Estimated by a model fitted to DFT

P6/mmm YGa2(11-20) on Fm-3m Cs2SnCl6(111) by estimated r2SCAN+rVV10 (remark: this method failed a lab check: work of separation) -> work of separation 1.12 J/m²
Hf(0001) on Bi2O3(−101) (bismite structure) by estimated r2SCAN+rVV10 (remark: this method failed a lab check: a work of adhesion's change between two substrates) -> work of separation 3.01 J/m²
rock-salt ErAs(100)/rhombohedral Pd20Te7(01-12) by estimated r2SCAN+rVV10 -> work of separation 1.72 J/m²
cubic TiPtGe(100)/sulvanite-type Cu3TaTe4(100) by estimated r2SCAN+rVV10 -> work of separation 1.67 J/m²
hcp Lu(10-10)/tetragonal Cu2CdSnS4(001) by estimated r2SCAN+rVV10 (remark: this method failed a lab check: work of separation) -> work of separation 3.25 J/m²
CsCl-type HoHg(100)/cubic ScPd3(110) by estimated r2SCAN+rVV10 -> work of separation 3.73 J/m²
P42/mnm ZnSb2O6(100) on Fm-3m AgBr(100) by estimated r2SCAN+rVV10 -> work of separation 0.49 J/m²
tetragonal Pd4S(001)/rhombohedral BaTiF6(10-10) by estimated r2SCAN+rVV10 (remark: this method failed a lab check: work of separation) -> work of separation 0.46 J/m²
R3m InSe(0001) on P63/mmc MoTe2(0001) by estimated r2SCAN+rVV10 -> work of separation 0.24 J/m²
hexagonal Tm(0001)/hexagonal Zr5Si3(10-11) by estimated r2SCAN+rVV10 -> work of separation 2.86 J/m²
cubic GeTe(100)/cubic GaSb(100) by estimated r2SCAN+rVV10 -> work of separation 0.83 J/m²
Fm-3m La(111) on R-3m YOF(01-12) by estimated r2SCAN+rVV10 (remark: this method failed a lab check: work of separation) -> work of separation 1.44 J/m²